formula, symmetry, case, functional, result
C4H6N6O5, "P21, no. 4", temperature: 300, ML-r2SCAN+rVV10, "κ_L (avg., isotopically pure, 300 K, r2SCAN-BTE) 1.44 W m⁻¹ K⁻¹"
MgLa2Cu2O6, "I4/mmm, no. 139", "Mg_La–La_Mg double antisite, charge: 0", ML-DFT-r2SCAN, formation energy of a pair of neighbouring anti-site defects 2.72 eV
IrHgGa2, "P42/mnm, no. 136", "neutral vacancy on the mercury sublattice (V(Hg)), Hg-rich conditions", ML-r2SCAN+rVV10, E_f 1.21 eV
In2Co5Au3Se10, P-1, -, ML-DFT-r2SCAN, m_e* 1.25 m_0